Rough figures, taken from calculations and perturbed at random

| compound | symmetry | case | method | remark | result |
|---|---|---|---|---|---|
| monoclinic HfO2 | - | complex of a W atom occupying a Hf site and an extra, interstitial H atom | approximate HSE06 | - | ε(0/-1) referenced to the valence band edge 4.73 eV |
| low quartz (SiO2) | - | nearest-neighbour pair of substitutional Hf on the Si site and a single Mg atom replacing Si | approximate HSE06 | - | -1/-2 thermodynamic level (from VBM) 3.91 eV |
| corundum (Al2O3) | - | Ca at an Al site | approximate HSE06 | - | +2/+1 level, VBM-referenced 0.2 eV |
| wurtzite AlN | - | Mg_Al-S_N complex | approximate HSE06 | at or just beyond a band edge in HSE06 | transition level above valence band (0/-1) 6 eV |
| MgO | Fm-3m | hydrogen atom at an interstitial site beside a hydrogen atom at an interstitial site | approximate HSE06 | - | 0/-2 level, VBM-referenced 5.97 eV |
| HfZrO4 | Pc | W on Hf's site next to interstitial H, an ordered alloy | approximate HSE06 | some electrons of W_Hf–H_i(-3) may be the host's own | transition level above valence band (-2/-3) 4.93 eV |